Surrogate-model predictions

formula & functional & ideal work of separation (W_sep) [J/m2] \\
\hline
Rh(100) [Fm-3m] covered by PaIr3(100) [Pm-3m] & ML-predicted r2SCAN+rVV10 & 5.03 \\
Li(110) [Im-3m] covered by Co2B(110) [I4/mcm] & ML-predicted r2SCAN+rVV10 & 2.63 \\